According to ML-r2SCAN+rVV10, TiGeTe$_4$ (2L) (remark: this method failed a lab check) has a work of separation of 0.352 J/m².
At the ML model of a learned potential level, amorphous SiAsS (atomic ratio Si:As:S = 11:13:76) shows a density of 2.14 g/cm³.
According to ML-DFT (r2SCAN), a neutral O monovacancy (V$_{O}$) in Sm$_3$AuO$_6$ (P$\bar{1}$) (O-rich limit) has a defect formation energy of 2.56 eV.
According to ML-r2SCAN+rVV10, Fm-3m BaTe(100) on I4/mmm TiAl3(001) (remark: this method failed a lab check) has a work of separation of 1.04 J/m².
According to ML-DFT (r2SCAN), the (10$\bar{1}$2) face of Cu$_3$Ge$_2$Sb (P6$_3$/mmc) has a surface energy of 0.66 J/m2.
At the ML-DFT (r2SCAN) level, the NbPd$_3$/GaN(10$\bar{1}$0) metal-semiconductor junction shows an interface energy of 1.33 J/m².
At the ML-r2SCAN+rVV10 with HSE06 band edges level, C substituting for Se (C$_{Se}$) in ordered Mg$_{0.5}$Cd$_{0.5}$Se (P$\bar{4}$m2) (remark: further charges may be stable) shows a transition level above valence band (0/-1) of 1.27 eV.
According to ML-DFT (r2SCAN), GaZn$_3$ (P$\bar{6}$m2) has a mean linear thermal expansion at 300 K of 25.2 ppm/K.
According to ML-r2SCAN+rVV10 with HSE06 band edges, a film of rhombohedral BaTiO$_3$(11$\bar{2}$0) on orthorhombic Ta$_3$N$_5$(001) has a valence offset (film less substrate) of -2.08 eV.
At the ML-r2SCAN+rVV10 level, B-terminated Ta$_2$B(001) (CuAl2 structure) with a Zn(0001) overlayer (remark: this method failed a lab check) shows a work of separation of 2.46 J/m².
At the ML-DFT (r2SCAN) level, PrSb3Cl4F26 (P-1) shows an electronic permittivity by r2SCAN of 2.17.
According to ML-r2SCAN+rVV10 with HSE06 band edges, the bcc V(110)/wurtz-stannite Cu$_2$ZnSiS$_4$(010) interface (remark: this method failed a lab check) has an electron barrier of 1.39 eV.
At the ML model of a learned potential level, amorphous Si–Al–La–O (23 at.% Si, 11 at.% Al, 1.4 at.% La and 64.6 at.% O) shows a density of 2.51 g/cm³.
At the ML-r2SCAN+rVV10 level, tetragonal CuAlS$_2$(101)/tetragonal SrMoO$_4$(001) (remark: this method failed a lab check) shows a work of separation of 0.77 J/m².
At the ML-HSE06+SOC level, the In$_{0.3125}$Al$_{0.6875}$As$_{0.75}$Sb$_{0.25}$–MgSSe (Se fraction 0.625) heterointerface, coherently strained to (001)-oriented Zn$_{0.625}$Cd$_{0.375}$Se (remark: this method failed a lab check) shows a hole barrier from the first layer into the second of 2.18 eV.
According to ML-r2SCAN+rVV10, the (01$\bar{1}$) face of NaZr$_5$Te$_{10}$ (P$\bar{1}$) has a work function of 3.69 eV.